Estimates, from a fitted model

Hint: Rb2Hg3Te4 has an ML-estimated longitudinal sound velocity of 2.2 km/s.